ML-r²SCAN+rVV10 predicts that tetragonal Al2Hf2Ba3S10 (No. 139) has a predicted electronic band gap of 1.03 eV.

ML-r²SCAN+rVV10 gives a film of monoclinic Nb2Se3(10-1) on fluorite thorium dioxide (111) (remark: this method failed a lab check) a work of separation (WoS) of 0.58 J m-2.

ML-r²SCAN on a learned potential's paths gives O vacancy diffusion in monoclinic MoPdO4 (No. 7) (ion charge: -2, path: the easiest) a migration barrier E_m of 0.89 eV.

ML-r²SCAN+D3 gives amorphous Ge8As12Sb14Te66 (at.%) (remark: a learned potential made the glass) a ΔE_f of 0.06 eV/atom.